Estimates, from a fitted model

Columns: ML-estimated band gap [electronvolts]; ML-estimated thermal conductivity [W/(m K)]
La1 Na1 Te3: 0.9 4.79
Nb2Tl3AgSe12: 1.0 0.59
SrRbPb: 0.23 0.68
In8S0.59Te14.41: 1.0 0.59
RbGe2F7: 6.2 1.36
Ag1 S2 Y1: 2.6 1.17
Yb2Se0.8S0.2O2: 2.6 2.74
K6 O5 Pb1: 2.3 1.59
CsGa0.4Al0.6Se2: 3.1 0.78
potassium tetrahydridozincate [I4/mmm]: 4.8 2.01
Ag1 Cu1 Ge1 Hg1 Te4: 0.43 0.94
Ti2H2BrN3: 1.9 5.9
Cl1 Sb2 Se4 Sn1: 1.2 0.68
Ba2 I1 Sb1: 1.8 1.39
Br3 Cs7 I18 Sn5: 1.5 0.272
Mn1 P2 Rb2 Se6: 2.1 0.98
Tl0.02TePb0.98: 0.32 1.89
F4 Hf2 Mg3 O5: 6.6 3.98
Be1 Ho3 Te7 Tl3: 1.1 0.58
Al4 O19 Pb1 Si6: 6.0 3.29
C14H4F5P2: 2.8 2.86
B2 N14 Ni12 Si3: 2.1 9.7
As1 N6: 4.3 4.15
GeS0.3Se0.7: 1.3 1.40
Co1 Gd1 O3: 1.3 5.6
Cs3 Mo3 O13 P1: 3.1 1.16
Ba2LaGaTe5: 1.2 0.59
Cr1 O6 Tb1 Y2: 3.1 2.72
KHP2O6: 7.6 1.56
NaSc1.44Sb0.56O4: 4.5 3.54
F11 O5 Sb7: 4.3 1.23
Co2 Hg2 I1 O9: 2.0 1.89